Surrogate-model predictions

| Crystal | Functional | Remark | Work of separation [J/m²] |
|---|---|---|---|
| Ni3N(0001) (P6_322)/ZrN(100) (Fm-3m) interface | surrogate r2SCAN+rVV10 | - | 3.2 |
| Fm-3m Ca(100) on Cmce Ba2PdF6(100) | surrogate r2SCAN+rVV10 | this method failed a lab check: work of separation | 2.9 |